Estimates, from a fitted model

# ML-estimated cell parameter c [ångströms]; ML-estimated bulk modulus [GPa]
Sr5Fe3Cl19 (I4cm): 11.95 28.9
tetragonal Cu<sub>1.8</sub>Ag<sub>0.2</sub>MnSnS<sub>4</sub> (I-42m, No. 121): 11.29 67
hexagonal V<sub>3</sub>Ag<sub>2</sub>NiSe<sub>6</sub> (P-62m, No. 189): 8.34 79
hexagonal PrCu0.32In1.68 (#194): 6.85 63
rhombohedral Cs<sub>2</sub>NaAlMo<sub>3</sub>O<sub>12</sub> (R3c, No. 161): 11.74 35.5
rhombohedral Pr<sub>3</sub>SiO<sub>2</sub>N<sub>3</sub> (R-3, No. 148): 10.54 133
rhombohedral CaMg<sub>2</sub>H<sub>24</sub>O<sub>12</sub>F<sub>6</sub> (R-3, No. 148): 9.76 29.4
Tm2Mn3Si5 (P4/mnc): 5.10 133
trigonal K<sub>2</sub>WMo<sub>3</sub>O<sub>12</sub> (P31c, No. 159): 9.60 46.4
BaNaOF (P4/nmm): 10.71 56
Sc2TiIr5C2 (P4/mbm): 3.313 263
trigonal Li<sub>2</sub>MnGaF<sub>7</sub> (P3<sub>1</sub>21, No. 152): 9.20 66
FeC4NO10 (P6222): 10.83 29.3
tetragonal HfTl<sub>2</sub>CdSe<sub>4</sub> (I-42m, No. 121): 7.86 29.5
tetragonal ZrLiSiAs (P4/nmm, No. 129): 9.79 94
rhombohedral Na<sub>2</sub>Zr(HO)<sub>6</sub> (R-3, No. 148): 10.55 35.6
Fe3Ti2Ga (P63/mmc): 6.92 166
PrRh2B2Ge (I4/mmm): 9.99 171
tetragonal Al<sub>6</sub>Na<sub>10</sub>Sn<sub>3</sub> (P4<sub>2</sub>/mnm, No. 136): 11.35 29.8
MnHgC4N4O4 (I-4): 7.83 22.0
trigonal Cd<sub>2</sub>H<sub>3</sub>Cl (P-3m1, No. 164): 7.77 20.6
hexagonal TbB<sub>2</sub>Rh<sub>3</sub> (P6/mmm, No. 191): 2.837 226
Tb3CoCuO7 (P63): 8.18 153
tetragonal BHoSi3 (#99): 8.62 108